Estimates, from a fitted model

For each compound: ML-estimated elastic constant C12 [gigapascals]; ML-estimated enthalpy of formation from the elements [eV per atom]
Ag4O3 = 59 -0.12
Er0.99Sm0.01 = 29 -0.08
LuSi3 = 60 -0.38
Zr5SiC2 = 90 -0.91
Rb0.6K0.4TbO2 = 57 -3.02
Si3Co4Al = 140 -0.51
Pb0.15Bi1.85Pd = 59 -0.23
Cs0.25Tl0.75Cl2 = 11 -1.14
Na0.97K0.03ClO3 = 15 -0.76
Al0.752Si0.048Co6.32W0.88 = 170 -0.10
LaB2.935N2.935 = 100 -1.27
Cr0.1Ge0.9 = 43 0.02
NdCoNi (Fm-3m) = 62 -0.22
Sr0.006Mg0.014Zn0.9603Fe0.01Co0.0097CO3 = 120 -1.70
Hf0.11Zr0.89 = 70 -0.08
In1.8Sc0.2O3 = 120 -2.10
W2TiS8 = 25 -0.68
Ca0.12Mn2.43Al1.98Fe0.4653Si3Pb0.0047O12 = 110 -2.93
InCo3S4Br = 35 -0.63
Co4VY = 120 -0.20
Zr0.19Ni0.81 = 140 -0.40
Rb4Cl2O = 6.5 -1.76
Na5Sb4N3O20 = 33 -1.28
GaCu3 = 120 -0.13
OsAu = 190 0.37
SrLiCl3 (Pm-3m) = 19 -2.57
SnBeF6 = 6.1 -3.02
Sr0.99Y0.01Si1.67 = 32 -0.44
CuS0.8O0.2 = 65 -0.33
BaNiC2O6 = 66 -2.01
MnIr2O = 170 -0.72
Sb3AgI10 = 10 -0.28